Estimates from a network trained on simulations for possibly hypothetical materials (not simulated directly).

We ran ML-r2SCAN on orthorhombic BaRuAs [Pnma, no. 62] and found that its estimated band gap is 0.00 eV.
When a-In₂₅Ge₁₅Te₃₉Se₂₁ is calculated with ML-r²SCAN+rVV10 (remark: a learned potential made the glass), the density is 5.50 g/cm³.
We ran ML-r2SCAN on PtSi on F-terminated diamond(110) and found that its interface energy is -3.42 J/m².
We ran ML-r2SCAN on triclinic C₃H₇N₅O₆ [P-1, no. 2] (at 300 K) and found that its isotopically pure lattice thermal conductivity is 1.70 W/(m K).
We ran ML-r2SCAN on hexagonal Zr₆RhTe₂ [P-62m, no. 189] and found that its formation energy is -0.73 eV/atom.
When CuZn(110) bonded to KCl(001) (rock salt structure) is calculated with ML-r²SCAN+rVV10 (remark: this method failed a lab check), the work of separation is 0.29 J/m².
We ran ML-r2SCAN on the monoclinic BaTh₅O₁₁(10-2) surface [P2₁/c, no. 14] and found that its ionization potential is 5.36 eV.
When the (210) surface of Ba2Sr2Mg4CdN6 [Pa-3] is calculated with ML-r2SCAN, the surface energy is 0.90 J/m2.
When rhombohedral Te₄O₉(0001)/rhombohedral AlF₃(11-20), coincidence cell 2 is calculated with ML-r²SCAN+rVV10 with HSE06 band edges, the valence offset (film less substrate) is 4.98 eV.
When a-Mg₀.₈₁Y₀.₁₉O₀.₈₉₅N₀.₁₃₄ is calculated with ML-r2SCAN (remark: a learned potential made the glass), the formation energy is -2.57 eV/atom.
We ran ML-r²SCAN+rVV10 on the cubic NiAl(110)/perovskite Ti₃AlC(110) interface (remark: this method failed a lab check) and found that its work of separation is 3.69 J/m².
We ran ML-r²SCAN+rVV10 on Au(001) on Ta2C(01−11) (anti-CdI2 structure) (remark: this method failed a lab check) and found that its work of separation is 3.22 J/m².
We ran ML-r²SCAN+rVV10 on the hcp Lu(0001)/tetragonal MgF₂(101) interface (remark: this method failed a lab check) and found that its work of separation is 1.27 J/m².
We ran ML-r²SCAN and r²SCAN+rVV10 on KPrS2 [Fd-3m] and found that its static dielectric constant is 12.4.
When orthorhombic YSc₃Te₂ [Immm, no. 71] is calculated with ML-r²SCAN+rVV10, quasi-harmonic to first order, the mean linear thermal expansion at 300 K by r2SCAN is 12.8 10⁻⁶/K.
We ran ML-r2SCAN on the (100) surface of MgZn3 [Pmmn] and found that its surface energy is 0.76 J/m2.
We ran ML-r2SCAN on orthorhombic Ti₁₁Al₂Fe₈AgAu [Cmmm, no. 65] and found that its plasma frequency is 3.00 eV.
When hexagonal Ca₂Ge₅Si₃O₁₈ [P-6, no. 174] is calculated with ML-r2SCAN, the static dielectric constant is 8.3.
We ran ML-HSE06 on O on P's site in MgCuP [Pnma] (remark: further charges may be stable) and found that its transition level above valence band (0/-1) is 0.40 eV.
We ran ML-r²SCAN+rVV10 on the rock-salt ThSe(100)/β-Mo₂N(001) interface (remark: this method failed a lab check) and found that its work of separation is 2.17 J/m².
We ran an ML model of a dielectric-dependent hybrid + spin-orbit coupling on a Sr₀.₅Pb₀.₅SnO₃/YAlO₃ heterostructure, coherently strained to (001)-oriented BaSnO₃ (remark: this method failed a lab check) and found that its hole barrier from the first layer into the second is 0.38 eV.
We ran ML-r²SCAN+rVV10 with HSE06 band edges on monoclinic As₂Te₃(001)/tetragonal CsAuCl₃(001) and found that its valence offset (film less substrate) is 0.40 eV.
We ran an ML model of a dielectric-dependent hybrid + spin-orbit coupling on a KNb₀.₇₅Sb₀.₂₅O₃/Sr₀.₅Pb₀.₅Hf₀.₅Ti₀.₅O₃ heterostructure, coherently strained to (001)-oriented Sr₀.₅Ca₀.₅Zr₀.₅Ti₀.₅O₃ (remark: this method failed a lab check) and found that its hole barrier from the first layer into the second is -1.23 eV.
We ran ML-r2SCAN on monoclinic PbBi₄S₇ [C2/m, no. 12] and found that its electronic permittivity by r2SCAN is 12.4.